Calculated results with some random noise added

With approximate HSE06, we obtain for the Hf-C pair (Hf_Ga–C_O) in monoclinic Ga2O3 (remark: the host may rearrange around C_O–Hf_Ga(+2)) a transition level below conduction band (+2/+1) of 2.34 eV.
With approximate HSE06, we obtain for the vacancy-P pair (V_O–P_Ge) in α-quartz GeO2 (remark: P_Ge–v_O(+3) has rearranged away from the named sites; P_Ge–v_O(+3) may not be converged) a transition level below conduction band (+3/+1) of 2.76 eV.